Machine-learning estimates for possibly hypothetical materials (not calculations).

| Formula | Space group | Case | Theory | Remark | Result |
|---|---|---|---|---|---|
| Ho₂BaS₄ | Pnma | - | an ML model of an optimally tuned hybrid | 4f levels left out | predicted band gap 3.3 eV |
| CaAl2O4 | Pmma | - | ML-r2SCAN meta-GGA | - | bulk modulus 177 GPa |
| Al₀.₃₄Zr₀.₃₃Hf₀.₃₃O₁.₈₃ glass | - | - | ML-r2SCAN+rVV10 | a learned potential made the glass | formation energy -3.6 eV/atom |
| glassy Ir₃₀Ta₃₆W₃₄ | - | - | ML-r2SCAN meta-GGA | a learned potential made the glass; the modulus is about 15% above a fully relaxed glass's | Young's modulus 197 GPa |
| ZnAl4ZrN6 | Cm | (11-2) surface | ML-r2SCAN meta-GGA | - | ionization energy 4.9 eV |
| Bi₄AlRh | P2₁/c | - | ML-r2SCAN+rVV10 | - | plasma frequency 2.8 eV |
| junction between GaAs₀.₀₆₂₅Sb₀.₉₃₇₅ and In₀.₈₇₅Al₀.₁₂₅As on a (110) In₀.₁₇Ga₀.₈₃As substrate | - | - | ML-HSE06 + SOC | this method failed a lab check | hole barrier from the first layer into the second 0.8 eV |
| FeSmGe₂ | P2₁/m | neutral Fe vacancy, Fe-rich | ML-r2SCAN meta-GGA | - | defect formation energy 0.3 eV |
| ZnMg₃₀CaO₃₂ | P4/mmm | - | ML-r2SCAN meta-GGA | - | mean electron mass 0.4 m_e |
| As₂Ga₈Se₉₀ glass | - | - | an ML model of a learned potential | - | density 4.2 g/cm³ |
| C14H14Sb4S2 | P21/c | - | ML-r2SCAN+rVV10 | - | hole mass 1.9 m_e |
| Bi2SeCl | R-3m | (0001) surface | ML-r2SCAN+rVV10 | - | work function 5.3 eV |
| PdSnSe3 | C2/m | - | ML-r2SCAN+rVV10 | without LO-TO splitting | top optical phonon 268 cm-1 |
| ZnCaP₂O₇ | P-1 | O self-interstitial, in the growth that favours it most | ML-r2SCAN with HSE06 band edges | further charges may be stable | formation energy with Fermi level in mid gap 2.3 eV |
| P6/mmm Li₃N(11-20) grown on Fm-3m MgO(100) | - | - | ML-r2SCAN+rVV10 | this method failed a lab check | work of separation 1.1 J/m² |
| Al₀.₅₃Mg₀.₃₆La₀.₁₁O₁.₃₂ glass | - | - | ML-r2SCAN with HSE06's shift | a learned potential made the glass; this method failed a lab check | predicted Tauc gap 5.7 eV |
| CdGeP₂O₈ | C2/m | - | ML-r2SCAN meta-GGA | - | electronic permittivity 3.0 |
| SrRbPO₄ | P2₁/m | - | ML-HSE06 hybrid DFT | - | predicted band gap 6.6 eV |
| P2₁/c XeF₄(10-2)/Pnna BiNbO₄(010) interface | - | - | ML-r2SCAN+rVV10 with HSE06 band edges | - | valence offset (film less substrate) -2.7 eV |
| Ir(111) bonded to TiAl-terminated Ti₃AlN(001) (antiperovskite structure) | - | - | ML-r2SCAN+rVV10 | this method failed a lab check | work of separation 5.2 J/m² |
| PtIrCa(211) | Imma | - | ML-r2SCAN meta-GGA | - | adsorption energy of OH by r2SCAN -1.5 eV |
| SiLaOxNy glass (Si:La = 96:4, O:N = 84:16) | - | - | an ML model of a learned potential | - | density 2.6 g/cm³ |
| SrAl3ZnGa2Au3 | P21/m | - | ML-r2SCAN meta-GGA | - | plasma frequency 5.1 eV |
| In₂TeSeO | R-3 | - | ML-r2SCAN+rVV10 | - | energy of formation -0.9 eV/atom |